{"compound": "C9H7BrInN3O2", "space_group": "P-1", "system": "(110) surface, from the bulk band edges", "method": "ML-HSE06", "ionization energy [eV]": 6.73}
{"compound": "intermetallic Ta₂CuAl₃(0001) surface", "space_group": "No. 194", "method": "an ML model of the study of adsorption in HSE06 (starting from r²SCAN's structures)", "adsorption energy of O by HSE06 [eV]": -1.90}
{"compound": "cubic SrCl₂(111) grown on tetragonal SnO₂(101)", "method": "ML-r²SCAN+rVV10 with HSE06 band edges", "valence offset (film less substrate) [eV]": 0.13}
{"compound": "ZrC on top of c-BN(001)", "method": "ML-r2SCAN", "interface energy [J/m²]": 3.83}